LaHf₂B₄C (#166) was studied in ML-r2SCAN, where its shear modulus equals 164 GPa.